Calculated results with some random noise added

{"compound": "cubic BN", "system": "nearest-neighbour pair of S substituting for N and a single C atom replacing N", "method": "approximate HSE06", "pair binding energy for a Fermi level at the conduction band's bottom [eV]": 1.4}
{"compound": "hafnon, HfSiO4", "system": "B_Si substitutional defect paired with the Al_Si substitutional defect at nearest-neighbour distance", "method": "approximate HSE06", "remark": "Al_Si–B_Si can rearrange into a lower defect", "energy released by the reaction Al_Si(-1) + B_Si(-1) → Al_Si–B_Si(-2) [eV]": 0}
{"compound": "monoclinic ZrO2", "system": "Ca on Zr's site next to Ti on Zr's site", "method": "approximate HSE06", "remark": "the host may rearrange around Ca_Zr–Ti_Zr(0); the host may rearrange around Ca_Zr(0)", "binding energy in the neutral charge state [eV]": 0.27}
{"compound": "monoclinic HfO2", "system": "Mg_Hf substitution next to a Sn_Hf substitution", "method": "approximate HSE06", "remark": "the host may rearrange around Mg_Hf–Sn_Hf(+1); a lower state of Mg_Hf–Sn_Hf(+1) may be missing; the host may rearrange around Mg_Hf(+1)", "binding energy (attraction positive) for Mg_Hf(+1) + Sn_Hf(0) → Mg_Hf–Sn_Hf(+1) [eV]": 0.38}
{"compound": "diamond (C)", "system": "Ge on C's site next to O on C's site", "method": "approximate HSE06", "-1/-2 thermodynamic level (from VBM) [eV]": 4.56}
{"compound": "rutile SnO2", "system": "substitutional Y on the Sn sublattice diffusing with a Sn vacancy with charge -5", "method": "approximate HSE06", "remark": "r2SCAN's barrier changed by -0.40 eV from the smaller supercell to the larger, so it may not be converged in the cell's size; The guest and the vacancy have formal charges of one sign, so they may repel, and be kept together only by the definition", "hopping barrier for long-range diffusion (in all three dimensions) [eV]": 2.12}
{"compound": "Hf0.5Zr0.5O2 in hafnia's polar orthorhombic form, with Hf and Zr in alternate (001) planes", "system": "Al_Zr-H_i complex", "method": "approximate HSE06", "ε(0/-2) − E_V [eV]": 4.07}
{"compound": "β-Ga2O3", "system": "single Be atom replacing Ga with the Li_i defect as its nearest neighbour", "method": "approximate HSE06", "pair binding energy at total charge +1 [eV]": 0.68}